Crystal	Symmetry	Theory	Remark	Result
SrLaY₂Au₈	P4/mmm	ML-r2SCAN	-	bandwidth of hyperbolic dispersion 0.000 eV
SrZnNi₅P₆	Cm	ML-r2SCAN	-	longitudinal sound velocity v_L 5.93 km s⁻¹
Sc4Pd2Cu	R-3m	ML-r2SCAN	-	cohesive energy per atom 4.57 eV/atom
Ag₈Au₂Te₅Cl₃₀	P-1	ML-r2SCAN	-	predicted lowest direct bandgap 1.53 eV
Tm₆SnGe₂Se₃	P-3m1	ML-r2SCAN+rVV10	-	N(E_F) 0.183 per eV per atom
Rb₂Sn₂WS₆	P-4m2	ML-r2SCAN shifted to the HSE06 gap	-	ordinary refractive index at 589 nm 2.87
Sc3AgAs5	P-62m	ML-r2SCAN	-	elastic constant C12 73 GPa
Ti₄NbC₃	I4/mmm	ML-r2SCAN	-	elastic constant C44 79.5 GPa
Ni(111) on Y2Si2O7(111) (thortveitite structure)	-	ML-r2SCAN+rVV10	this method failed a lab check	metal–substrate work of adhesion W_a (not exceeding 2σ_metal) 1.10 J/m²
CdAl2GeAs4	I-42m	ML-r2SCAN+rVV10 shifted to the HSE06 gap	-	maximum theoretical PV efficiency for a 0.5-micrometer-thick absorber (direct absorption only) 25.9 %
Al4NbRu3	P4/mmm	ML-r2SCAN	-	ħω of the lowest plasmon 21.0 eV
amorphous Ga21As18Te61	-	ML-r2SCAN+rVV10	a learned potential made the glass	average bond distance 2.658 Å